Surrogate-model predictions

We ran ML-predicted r²SCAN on diffusion of interstitial cadmium in rutile GeO2 (doubly positive) and found that its migration barrier is 0.23 eV.